| Crystal | Space group | System | Method | Remark | Result |
|---|---|---|---|---|---|
| Cd₃Hg₂TeSe₄ | Imm2 | - | ML-r2SCAN+rVV10 | - | G 13.0 GPa |
| Al₃Sc(111) on CaO(001) (rock salt structure) | - | - | ML-r2SCAN+rVV10 with HSE06 band edges | - | φBn 1.85 eV |
| Sr₂CaZn | P4/mmm | Ca–Sr antisite pair, charge: 0 | ML-DFT (r2SCAN) | - | formation energy of a close antisite pair -0.02 eV |
| GaAsP (P content 37.5%)/Ge interface on a (001) GaAs substrate | - | - | ML-HSE06 + spin-orbit coupling | this method failed a lab check | VBO (first layer relative to the second layer) -0.67 eV |
| amorphous Al₀.₄₃B₀.₃Si₀.₂₇O₀.₆₉N₀.₆₃ | - | - | ML-DFT (r2SCAN) | a learned potential made the glass | total dielectric constant (electronic + ionic) 7.41 |
| Ba7In7F34 | C2/m | - | ML-DFT (r2SCAN) | - | E_form -3.40 eV/atom |
| cubic RuAl(110)/orthorhombic RuSb₂(110) junction | - | - | ML-r2SCAN+rVV10 | this method failed a lab check | work of separation W_sep 2.52 J/m^2 |
| LaHoSiO₄Te | Pbcm | - | ML-hybrid DFT (HSE06) | 4f levels left out | predicted bandgap energy 2.93 eV |
| Pt3Ga on InGaP2(110) | - | - | ML-r2SCAN with HSE06 band edges | this method failed a lab check | φBn 0.91 eV |
| amorphous GeO₂-doped HfO₂ (18 mol% GeO₂) | - | - | ML-DFT (r2SCAN) | a learned potential made the glass | total dielectric constant (electronic + ionic) 16.7 |
| ZnTeO4 | I41md | - | ML-DFT (r2SCAN) | - | G 78 GPa |
| Al₇Se₁₀ | R32 | Si atom occupying an Al lattice site (Si_{Al}) | an ML model of the study of a defect (r2SCAN+rVV10, against HSE06's band edges, with one trapped carrier's self-interaction removed) | further charges may be stable | defect formation energy (DFE) with EF at the center of the band gap, under defect-favoring growth conditions 0.87 eV |
| LaGa₂ contact to Si(110) | - | - | ML-r2SCAN with HSE06 band edges | this method failed a lab check | φBn 0.45 eV |
| La₂Ti₂SiO₉ | C2/m | vanadium atom occupying a Ti lattice site, under the most favorable growth conditions for the defect | ML-r2SCAN with HSE06 band edges | further charges may be stable | formation energy (EF = Eg/2) -0.43 eV |
| Ba₂PbGeO₅ | P2₁ | - | ML-hybrid DFT (HSE06) | - | electronic dielectric constant 3.64 |
| Sc₂Zn₅Al | Amm2 | - | ML-DFT (r2SCAN) | - | E_form -0.34 eV/atom |